Learned estimates of DFT results for possibly hypothetical materials:

* Na3CdP3 (space group Pba2), (001) face: ML-r²SCAN+rVV10 E_surf 0.49 J/m^2
* BiAsS3 (space group Pnma), (001) surface, from the bulk band edges: ML-HSE ionization energy 5.93 eV
* SmPt2Ge2 (space group P4/nmm), (112) face: ML-RPBE ΔE_CO* (RPBE) -0.80 eV
* Hf2Mn2Ga3Fe (space group P-1): ML-r²SCAN compression modulus 113 GPa